Estimated by a model fitted to DFT

Formula & Functional & Remark & Work of separation [J/m²] \\
\hline
I4/mmm Y2BiO2(101) on Cmc21 Zn2PN3(100) & ML-estimated r2SCAN+rVV10 & this method failed a lab check: work of separation & 1.5 \\